ML-r2SCAN gives Mg15Ir [#187] an elastic modulus (E) of 68 GPa.